# Approximate values from a learned model for real and hypothetical materials

AlAs0.125P0.8125Sb0.0625/AlAs0.6875P0.3125 on GaAs(110) / ML-HSE06 with spin–orbit coupling (remark: this method failed a lab check) / electron barrier from the first layer into the second: 0.2 eV
Al₀.₇₅Ga₀.₂₅As₀.₅₆₂₅Sb₀.₄₃₇₅/In₀.₁₈₇₅Al₀.₈₁₂₅As₀.₇₅Sb₀.₂₅, pseudomorphic on InP(001) / ML-HSE06 with spin–orbit coupling (remark: this method failed a lab check) / electron barrier from the first layer into the second: -0.1 eV
ZnTe₀.₈₇₅S₀.₁₂₅/InP, pseudomorphic on In₀.₅₆₂₅Ga₀.₄₃₇₅As(001) / ML-HSE06 with spin–orbit coupling (remark: this method failed a lab check) / electron barrier from the first layer into the second: -0.9 eV
In₀.₁₂₅Al₀.₇₅Ga₀.₁₂₅Sb/InSb₀.₁₂₅As₀.₈₇₅, pseudomorphic on InAs₀.₅₆₂₅P₀.₄₃₇₅(110) / ML-HSE06 with spin–orbit coupling (remark: this method failed a lab check) / electron barrier from the first layer into the second: -1.0 eV
AlP₀.₀₆₂₅As₀.₉₃₇₅/Ga₀.₅Al₀.₅As, pseudomorphic on GaAs(001) / ML-HSE06 with spin–orbit coupling (remark: this method failed a lab check) / electron barrier from the first layer into the second: 0.3 eV
Ga₀.₇₅Al₀.₂₅P/In₀.₀₆₂₅Al₀.₃₁₂₅Ga₀.₆₂₅P, pseudomorphic on AlP(001) / ML-HSE06 with spin–orbit coupling (remark: this method failed a lab check) / electron barrier from the first layer into the second: 0.0 eV
In₀.₁₂₅Al₀.₄₃₇₅Ga₀.₄₃₇₅As/GaP, pseudomorphic on GaAs₀.₈₇₅P₀.₁₂₅(001) / ML-HSE06 with spin–orbit coupling (remark: this method failed a lab check) / electron barrier from the first layer into the second: -0.3 eV
InSb/Ga₀.₃₇₅In₀.₆₂₅As, pseudomorphic on InP(001) / ML-HSE06 with spin–orbit coupling (remark: this method failed a lab check) / electron barrier from the first layer into the second: -0.5 eV
In₀.₆₂₅Al₀.₃₁₂₅Ga₀.₀₆₂₅As/In₀.₃₁₂₅Al₀.₆₈₇₅As₀.₃₁₂₅Sb₀.₆₈₇₅, pseudomorphic on GaAs(001) / ML-HSE06 with spin–orbit coupling (remark: this method failed a lab check) / electron barrier from the first layer into the second: 0.2 eV
In₀.₈₁₂₅Ga₀.₁₈₇₅As₀.₀₆₂₅P₀.₉₃₇₅/In₀.₁₂₅Al₀.₈₁₂₅Ga₀.₀₆₂₅As₀.₆₈₇₅Sb₀.₃₁₂₅, pseudomorphic on InP(001) / ML-HSE06 with spin–orbit coupling (remark: this method failed a lab check) / electron barrier from the first layer into the second: 0.6 eV
AlP₀.₁₈₇₅As₀.₈₁₂₅/Ga₀.₇₅Al₀.₂₅As, pseudomorphic on GaAs(110) / ML-HSE06 with spin–orbit coupling (remark: this method failed a lab check) / electron barrier from the first layer into the second: 0.2 eV
Al₀.₉₃₇₅In₀.₀₆₂₅As/Al₀.₆₈₇₅In₀.₃₁₂₅As, pseudomorphic on In₀.₃₇₅Al₀.₆₂₅As(001) / ML-HSE06 with spin–orbit coupling (remark: this method failed a lab check) / electron barrier from the first layer into the second: 0.2 eV
In₀.₁₈₇₅Al₀.₁₂₅Ga₀.₆₈₇₅As₀.₅P₀.₅/Al₀.₁₂₅Ga₀.₈₇₅As₀.₉₃₇₅Sb₀.₀₆₂₅, pseudomorphic on GaAs(001) / ML-HSE06 with spin–orbit coupling (remark: this method failed a lab check) / electron barrier from the first layer into the second: -0.2 eV
In0.4375Al0.5625As0.25P0.75/In0.1875Al0.3125Ga0.5As on GaAs(001) / ML-HSE06 with spin–orbit coupling (remark: this method failed a lab check) / electron barrier from the first layer into the second: 0.0 eV
CdSe/MgTe₀.₁₈₇₅Se₀.₈₁₂₅, pseudomorphic on InP(001) / ML-HSE06 with spin–orbit coupling (remark: this method failed a lab check) / electron barrier from the first layer into the second: 1.3 eV
Al₀.₈₁₂₅Ga₀.₁₈₇₅As₀.₄₃₇₅P₀.₅₆₂₅/AlP, pseudomorphic on GaAs₀.₅P₀.₅(110) / ML-HSE06 with spin–orbit coupling (remark: this method failed a lab check) / electron barrier from the first layer into the second: -0.2 eV